compound & symmetry & system & theory & remark & result \\
\hline
In27AsP26 & F-43m & - & ML-r²SCAN+rVV10 & - & hole mass 0.55 m_e \\
AlTaO4 & Pbcn & hydrogen interstitial defect & ML-DD-RSH-CAM & further charges may be stable & transition level above valence band (+1/0) 5.37 eV \\
Lu2SeO6 & P321 & - & ML-r²SCANh & - & electronic permittivity 3.73 \\
glassy Al0.41Sc0.27Si0.17Y0.15O1.58 & - & - & ML-hybrid DFT (HSE06) & a learned potential made the glass & predicted gap with tail states 5.48 eV \\